The following values are all machine-learning estimates of the named functional's results, rather than calculations or measurements. Some random noise has been added.

When a complex of an interstitial Co atom and an extra Li atom between lattice sites at nearest-neighbour separation in Cu2O (Pn-3m) is treated with ML-HSE06, the neutral-state binding energy is about 1.3 eV.
For a complex of one Nb atom in an interstitial position and the Na interstitial at nearest-neighbour separation in silicon (remark: all defects neutral), we find the ML-HSE06 pairwise binding energy to be 1.2 eV.
We report the ML-HSE06 pair binding energy for the Bi_Si substitutional defect in the first coordination shell of the Fe_Ge substitutional defect in SiGe, ordered as zinc blende (the real alloy is random) (remark: all defects neutral) as 1.6 eV.
Next is an overlayer of Y(0001) on rock salt-type MgO(001) with 0.94 ML of S at the buried interface (remark: this method failed a lab check: a work of adhesion's change between two substrates), where ML-r2SCAN+rVV10 puts the work of separation (relaxed separated slabs minus the joined interface, per unit area, with the impurity on its preferred side) at 0.4 J/m².
Next is bulk 2H-MoS2 containing Au occupying one Mo site and an extra Nb atom between lattice sites as nearest neighbours (remark: all defects neutral), where ML-HSE06 puts the pair binding energy at 4.9 eV.
ML-r2SCAN puts the interfacial dopant segregation energy for Al on a host lattice site located at the Ge(110)/Re boundary (remark: an idealized interface) at -0.93 eV.
Checked the ML-r2SCAN bulk-to-interface segregation energy for the N-on-Si substitution at the interface between WC and Si(001) (remark: an idealized interface) and got -2.87 eV.
Estimated segregation energy for WSi2 on Ge(001) with interstitial B at the interface (remark: an idealized interface) (ML-r2SCAN): -3.2 eV.
The pair dissociation energy (energy needed to split the neutral pair into isolated neutral defects) obtained with ML-HSE06 for interstitial Hf immediately neighbouring the Ru-on-Zr substitution in ZrSiO4 is about 10.8 eV.
With the ML-HSE06 functional, the stepwise interstitial binding energy for Si containing an interstitial Ni atom attached to a single In3V defect (remark: all defects neutral) works out to 1.4 eV.
With exchange and correlation described by ML-r2SCAN, the interfacial work of separation for the Rh(111)/rock salt-type TiN(001) junction incorporating 12.3 O atoms per square nanometre (remark: not checked against measurements) is 0.86 J/m².
Modelling an interface between HfGe and Si(111) containing S at a site normally held by Si (remark: an idealized interface) with ML-r2SCAN, one finds that the energy of segregation (dopant at the optimal interface site minus dopant in the semiconductor) is about -2.4 eV.
